Machine-learning estimates, not calculations

| compound | space group | case | functional | result |
|---|---|---|---|---|
| IGZO | P2/m | complex of a Be-on-Ga substitution and a Li-on-Zn substitution (Be_Ga–Li_Zn), chemically ordered alloy | estimated HSE06 hybrid DFT | pairing energy for neutral pair from neutral constituents (energy released on pairing) 0.42 eV |
| HfSiO4 | I41/amd | As on O's site next to Ga on Si's site | surrogate HSE06 hybrid DFT | pairing energy for (As_O–Ga_Si)⁻² formed from As_O⁻¹ + Ga_Si⁻¹ (energy released on pairing) -0.26 eV |
| zinc-blende ZnSe | - | complex of a Cl-on-Se substitution and an Y-on-Zn substitution (Cl_Se–Y_Zn) | ML-estimated HSE06 hybrid DFT | pairing energy for E_F = E_v + E_g/2 (energy released on pairing) -0.28 eV |
| wurtzite aluminum nitride | - | complex of a Fe-on-Al substitution and the Ni interstitial (Fe_Al–Niᵢ) | ML-estimated HSE06 hybrid DFT | pairing energy for E_F = E_v + E_g/2 (energy released on pairing) 0.69 eV |